Estimates, from a fitted model

For each compound: ML-estimated H_V [GPa]; ML-estimated volume per atom [Å³]; ML-estimated modulus of compression [GPa]; ML-estimated Debye temperature [K]; ML-estimated thermal conductivity [W/(m K)]
Ru3B4: 17.1 9.43 310 685 110
LaAgSe2: 1.26 25.7 56 215 0.92
LuHO2: 6.1 10.62 110 373 4.24
RbK2GaP2O8: 3.39 15.14 41 359 1.34
Zr0.67Ta0.33B2: 22.3 9.72 250 807 97
BiTePt: 3.96 24.6 100 190 13.9
FeGe2Pd3: 4.22 14.47 160 247 9.3
CuSiTe4: 2.00 28.7 33 197 1.39
Nb0.98Cr0.02: 1.15 18.01 180 271 39.7
ScPt2 [P6/mmm, #191]: 6.2 16.74 190 296 15.6
Y0.3Sc0.7H1.9: 4.77 10.13 90 607 39.5
Mn2AlCu2 [Cmmm, #65]: 3.67 13.62 90 372 19.8
KH4O2F: 0.88 10.77 19 332 1.48
ErHf3B: 6.1 20.2 110 263 15.0
GeB2Mo5: 15.9 12.71 270 484 22.0
HfBe12: 12.3 9.00 130 848 53
Mo5SnP2: 9.4 15.20 220 385 13.4
Fe4Mo2Pt: 7.5 13.15 220 408 10.3
CsRbIn2GeS6: 1.92 28.7 20 187 0.76
MoMnRh4Ga2: 5.8 13.99 210 348 17.7
ordered NbSn0.5Ge0.5: 5.4 18.46 150 319 15.5
Zr2.13Ni2Sn0.87: 11.1 17.08 150 351 12.8
Ba5Si4: 2.31 33.6 32 202 0.89
Fe2.6V0.4Ge: 7.1 12.06 170 409 7.0